Machine-learning estimates for real and hypothetical materials (not calculations)

[ML-r2SCAN+rVV10] hexagonal Laves phase YRu2(10-10) slab: work function Φ = 3.22 eV